Estimates, from a fitted model

# ML-estimated formation enthalpy per atom [eV/atom]; ML-estimated thermal conductivity [W/(m K)]; ML-estimated Debye temperature θ_D [kelvin]; ML-estimated temperature of fusion [K]; ML-estimated highest phonon frequency ω_max [cm⁻¹]
RbNbS3: -1.24, 0.84, 220, 1200, 440
rubidium trimolybdate: -2.09, 2.03, 220, 890, 1000
Eu3Ni: -0.17, 2.10, 140, 860, 130
CuH6SeO7: -0.96, 2.06, 360, 560, 3200
MgNi: -0.15, 119, 400, 1300, 290
LiWO3 [Pnma, No. 62]: -2.27, 12.2, 490, 1600, 790
Li0.9In1.1: -0.28, 26.1, 240, 810, 310
Bi(SbF6)F2 [P21/m, No. 11]: -2.32, 1.04, 230, 660, 680
Nb7.7Ni5.3: -0.19, 13.8, 370, 1700, 320
tin sesquiselenide [Cc, No. 9]: -0.43, 0.95, 170, 890, 210
Ba3TlCdBr9: -2.00, 0.327, 140, 900, 170
ZnP: -0.30, 3.11, 380, 1200, 380
Ag2H2SF10: -1.70, 0.55, 170, 350, 1800
BeY: -0.14, 23.1, 400, 1500, 420
GdCo0.9Al0.1O2.968: -2.68, 4.27, 460, 2000, 680
Cu8Ge: -0.03, 85, 330, 1200, 240
BaZnS2: -1.73, 1.41, 280, 1600, 350
Ni5Sn3: -0.29, 25.8, 330, 1300, 280
LaAgF4: -3.31, 1.30, 280, 1100, 410
Ga4SiO4: -1.91, 4.17, 410, 1200, 840
InAs2S4Cl: -0.45, 0.94, 210, 740, 390
Na2Fe3B2H14: -0.16, 2.67, 430, 670, 2600
K3Mn2I7: -1.23, 0.71, 120, 760, 180
CaSiI4Cl2: -1.24, 0.76, 130, 560, 460